According to an ML model of a learned potential, a-Ga₀.₂₉Si₀.₀₄Te₀.₂₁Se₀.₄₆ has a density of 4.65 g/cm³.

According to an ML model of a learned potential, a-SiAlOxNy (Si:Al = 84:16, O:N = 90:10) has a density of 2.36 g/cm³.

At the ML model of a learned potential level, a-Si₀.₅₅La₀.₄₁Ti₀.₀₄O₁.₇₉₅ shows a density of 4.15 g/cm³.

At the ML model of a learned potential level, a-Si₀.₁As₀.₀₆Sb₀.₁₂Te₀.₇₂ shows a density of 5.40 g/cm³.